Compound  Theory  Remark  Result
Mo3Ga electrode on amorphous silica  ML-DFT-r2SCAN  a learned potential made the glass; this method failed a lab check  effective work function 4.19 eV
In0.5Ga0.5Sb/InAs0.625P0.375 on In0.5Ga0.5Sb(001)  ML-HSE06 + SOC  this method failed a lab check  VBO (In0.5Ga0.5Sb relative to InAs0.625P0.375) 0.43 eV